Values estimated by a neural network (not calculations).

Crystal, Theory, Remark, Result
La3Se4/ZnO(0001) Schottky junction, ML-r2SCAN with HSE06 band edges, this method failed a lab check, Φ_Bn -0.82 eV
melt-quenched amorphous Sn0.42Mg0.38Zr0.14Zn0.06O1.56, ML-r2SCAN+rVV10, a learned potential made the glass, mass density (ρ) 5.36 g/cc